Estimated by a model fitted to DFT

Pt(110)/BaO2(001); estimated r2SCAN+rVV10 (remark: this method failed a lab check: work of separation); ideal work of separation: 1.09 J m⁻²